Learned estimates of DFT results for real and hypothetical materials (not simulated directly).

- monoclinic ordered AgAlTe0.5S1.5 (C2), Al-site vacancy (V_Al): ML-r²SCAN with HSE06 band edges (remark: further charges may be stable) (+1/0) CTL above the VBM 0.84 eV
- monoclinic Nd(NO3)(SO4)·3H2O (P21/m): ML-r²SCAN+rVV10 mh* 14.7 m_e